At the ML-DFT-r2SCAN level, the (100) surface of HgZr4N3 [P2221] shows a γ_surf of 1.68 J/m².

At the ML-r2SCAN+rVV10 level, Li3I2Cl (010) [Cmc21] shows a γ_surf of 0.24 J/m².

According to ML-DFT-r2SCAN, ThTe12AsPd9Rh2 (201) [C2] has a γ_surf of 0.52 J/m².

According to ML-DFT-r2SCAN, the (211) surface of Sn2NiGe [Fm-3m] has a γ_surf of 0.53 J/m².

According to ML-DFT-r2SCAN, AgY4C2 (010) [Cmcm] has a γ_surf of 1.02 J/m².

At the ML-DFT-r2SCAN level, Hf7P3 (11-20) [P63mc] shows a γ_surf of 1.96 J/m².

At the ML-DFT-r2SCAN level, the (110) surface of LaNiCN [P4/nmm] shows a γ_surf of 0.95 J/m².

At the ML-DFT-PBEsol level, Zn2Ru3Sr (10-10) [P6/mmm] shows a γ_surf of 1.47 J/m².

At the ML-DFT-r2SCAN level, Cd7Mg40BaN32 (010) [Imm2] shows a γ_surf of 1.19 J/m².

At the ML-DFT-r2SCAN level, the (010) surface of RbFrTe3 [P21/c] shows a γ_surf of 0.12 J/m².

At the ML-DFT-r2SCAN level, PtZn (001) [Pmma] shows a γ_surf of 1.37 J/m².

According to ML-DFT-r2SCAN, the (100) surface of Ti8C4N3 [C2/m] has a γ_surf of 1.82 J/m².